Estimates, from a fitted model

For each compound: ML-estimated formation enthalpy [eV per atom]; ML-estimated volume modulus [GPa]; ML-estimated melting point T_m [K]
ReCs$_4$NO$_4$, -1.56, 22.8, 960
Ir$_3$Nb$_5$ (I4/mcm, #140), -0.39, 263, 2300
Ca$_{0.97}$Yb$_{0.03}$Si$_2$, -0.40, 61, 1400
Co$_2$HfSi, -0.68, 199, 2000
Sb$_3$N$_5$, 0.45, 59, 950
Zr$_2$Ho$_2$O$_7$, -3.84, 169, 2600
CdNi7, -0.01, 162, 1500
ZnCa$_3$N$_2$O, -1.52, 94, 1600
YbCaSi$_4$N$_7$, -1.53, 181, 2400
NaICl2, -1.13, 12.4, 450
Sr4AlSN3, -1.32, 70, 1700
AlSc$_3$, -0.38, 68, 1600
Fe$_2$Ho$_2$GeO$_8$, -2.66, 166, 1800
CoH2WO5, -1.62, 73, 1000
Ni$_{16}$Ga$_6$Si$_7$, -0.50, 172, 1300
Co$_2$Sc$_3$Dy$_2$C$_8$, -0.53, 166, 2000
Pd$_5$Si, -0.41, 182, 1500
Al$_2$CuS$_4$, -1.10, 87, 1400
Ir$_4$RuCo (Cmcm, #63), 0.01, 311, 2100
Ibca PAsF10, -2.46, 9.0, 210
RhGe2, -0.41, 151, 1300
Eu$_2$SrO$_4$, -3.34, 118, 2300
Ba2AuI7, -1.24, 16.8, 750
GeBi$_4$S$_7$, -0.34, 41.8, 1000
CoSc$_2$K$_2$TbS$_7$, -1.82, 54, 1500
Ga$_{1.58}$Fe$_{0.42}$O$_3$, -2.11, 200, 1700
Sn$_3$Cl$_5$Br (P2$_1$/c, #14), -1.09, 23.8, 500
InSb$_3$Rh, -0.33, 94, 1000
GaEr$_2$, -0.55, 65, 1500
Ga$_3$V$_5$, -0.26, 149, 1600
SnNa$_2$Br$_6$, -1.28, 13.0, 650
NaH$_5$Te$_6$SCl$_2$O$_4$, -0.72, 20.1, 560